Estimates, from a fitted model

Columns: ML-estimated Debye temperature [K]; ML-estimated enthalpy of formation [eV/atom]
Ba$_3$SiSb$_2$Se$_8$ = 179 -1.2
Ti$_2$Ce$_3$Si$_5$ = 356 -0.8
Pr$_{26}$Ru$_8$Au$_9$ (P4/mbm, #127) = 159 -0.48
LaSn$_3$Ir = 234 -0.67
InNiSb$_2$ = 243 -0.24
Hf$_6$SnO$_2$ = 258 -1.5
Rh$_{0.94}$Co$_{0.06}$Ni$_{0.84}$Bi$_{2.04}$ (P4/nmm, #129) = 183 -0.16
YB$_2$In$_2$ (P4/mbm, #127) = 343 -0.39
LaZn$_2$Pd = 211 -0.60
EuMoF6 (P-1) = 235 -3.3
RbBaF3 = 245 -3.6
Ca$_3$AgH$_3$NCl$_7$ = 240 -1.7
Li$_{0.552}$Ag$_{0.048}$Sn$_2$As$_2$ (R$\bar{3}$m, #166) = 235 -0.23
Y6MgGa5 = 289 -0.65
Ga$_2$PSe$_2$O$_2$ = 248 -1.3
Y$_2$GeNi$_2$ = 293 -0.66
FeSb$_2$Se$_4$ = 176 -0.30
Ni$_{0.04}$Mg$_{0.96}$ = 394 -0.01
Mg$_2$(MnSi)$_3$ = 496 -0.27
NaMn$_3$Ru$_4$S$_{12}$ = 312 -0.71
Zn3Mo = 412 -0.08
Bi$_{10}$Pb$_6$Rb$_3$Se$_{12}$ = 144 -0.46
Fe$_3$PSr = 342 -0.42
AgSb3 = 177 0.02
Sr$_2$FeSbSe$_6$ = 193 -1.0
Ag$_{0.8075}$K$_{0.0425}$V$_2$Se$_4$ = 199 -0.69
Ni$_{0.48}$Fe$_{0.52}$ = 426 -0.06
BaNi2Se2O = 222 -1.2
CaZn$_3$Ru$_4$O$_{12}$ = 503 -1.6
PrYO$_3$ = 442 -3.8
LiMg$_4$Nb$_3$O$_{12}$ = 581 -3.0
Gd$_2$Ir$_3$Sn$_9$ = 237 -0.55